Neural-network predictions for real and hypothetical materials:

| compound | theory | remark | formation energy [eV/atom] |
|---|---|---|---|
| a-Ta–Al (57 at.% Ta and 43 at.% Al, density 2.719 g/cm³) | ML-r2SCAN+rVV10 | a learned potential made the glass | 0.16 |
| amorphous Si85Al11Sc4 oxide | ML-DFT-r2SCAN | a learned potential made the glass | -2.95 |